A neutral vacancy on the phosphorus sublattice (V_P) in zirconium diphosphide (ZrP2) (Pnma) (at the P-rich extreme) was studied in ML-DFT (r2SCAN), where its energy of formation equals 1.1 eV. ScAl3 on In2AsP(001) was studied in ML-r²SCAN with HSE06 band edges (remark: this method failed a lab check), where its Schottky barrier height for electrons equals -0.2 eV.